Crystal, Method, Interface dipole (ID) [eV]
cubic SiC2N4(100) with a cubic NaF(100) overlayer, ML-r2SCAN+rVV10, -2.2
hexagonal MoS2(0001) with a monoclinic CoGe(100) overlayer, ML-r2SCAN+rVV10, -0.1